Formula	Symmetry	Functional	Result
Sr2FePaO6	Fm-3m, No. 225	ML-r²SCAN+U	shear-wave speed cs 3.29 km s⁻¹
C9H17BrO4	C2/m, No. 12	ML-r²SCAN+SOC	conduction-band spin splitting Δc 0.0 meV